Estimated by a model fitted to DFT

[ML-HSE06] rock-salt MgO, vacancy of Mg next to a vacancy of O: binding energy in the neutral charge state = 7.04 eV
[ML-estimated HSE06] SiGe, ordered as zinc blende (the real alloy is random), single Al atom replacing Si adjacent to N on the Si sublattice: complex binding energy for total charge -1 = 0.23 eV